Note: every value here is a machine-learned estimate of the named method's result; none was calculated or measured. Some random noise has been added.

Turning to La at the Ge position adjacent to La at the Ge position in zinc-blende Si₀.₅Ge₀.₅ (F4̄3m, #216, an ordered alloy), the ML-predicted DFT-HSE06 binding energy of the complex (neutral pair from neutral constituents, positive if bound) amounts to 1.5 eV.
For Al on Si's site next to Ba on Si's site in zinc-blende SiGe (F-43m, an ordered alloy), ML-predicted DFT-HSE06 gives the association energy (neutral pair from neutral constituents, positive if bound) as 0.59 eV.
In the ML-predicted DFT-HSE06 description of Al-site Zr next to Al-site Si in corundum (Al2O3), the binding energy (neutral defects, positive = bound) is about 0.6 eV.
We consider an interface holding N at a coverage of 0.33 ML between Rh(111) and TiN(001) (remark: this method has passed no lab check, and failed one on pairs that react), for which the ML-predicted r2SCAN+rVV10 relaxed separation work is about 1.7 J/m².
As for selenium replacing oxygen paired with iron in an interstitial position in cubic yttrium(III) oxide (Ia-3), the pairing energy (neutral pair from neutral constituents, positive if bound) with ML-predicted DFT-HSE06 comes out at -0.2 eV.
For H_Si-Auᵢ in zinc-blende SiGe (ordered arrangement of the alloy atoms), the pairing energy (positive means attraction) for neutral pair from neutral constituents at the ML-predicted DFT-HSE06 level of theory is 2.7 eV.
Note that the ML-predicted r2SCAN+rVV10 relaxed interfacial work of separation for the Co(0001)-on-WSi$_2$(001) interface carrying an amount of F equivalent to 0.42 ML (remark: this method has passed no lab check, and failed one on pairs that react) is 1.53 J/m².
In this work, the pair binding energy (neutral pair from neutral constituents, energy cost of separating the pair) for a substitutional Pt impurity at the Al site complexed with Sc in an interstitial position in corundum (Al$_2$O$_3$) at the ML-predicted DFT-HSE06 level is 4.1 eV.
